Estimates for ideal, clean interfaces

Crystal & Functional & Remark & Ideal work of separation [J/m²] \\
\hline
LaGa$_{2}$ (10-11) [P6/mmm]/Ag$_{3}$Sn (100) [Pmmn] & estimated r2SCAN+rVV10 & - & 1.6 \\
I4/m Ti4O5(101) on Pmn21 Ag3AsS4(010) & estimated r2SCAN+rVV10 & this method failed a lab check: work of separation & 3.6 \\
V (110)/TiC (001) & estimated r2SCAN+rVV10 & this method has passed no lab check, and failed one on pairs that react & 4.3 \\
P42/mnm MgH2(101) on Pnma YAlO3(110) & estimated r2SCAN+rVV10 & - & 1.6 \\
P63/mcm Ti5Si3(0001) on Fd-3m LiZn(111) & estimated r2SCAN+rVV10 & - & 2.6 \\
LaMg$_{3}$ (110) [Fm-3m]/TiO$_{2}$ (110) [P4$_{2}$/mnm] & estimated r2SCAN+rVV10 & this method failed a lab check: work of separation & 2.1 \\
Ni (111) [Fm-3m]/AuSn (10-10) [P6$_{3}$/mmc] & estimated r2SCAN+rVV10 & - & 2.4 \\
Ru (10-10) [P6$_{3}$/mmc]/TaRu (111) [P4/mmm] & estimated r2SCAN+rVV10 & - & 5.3 \\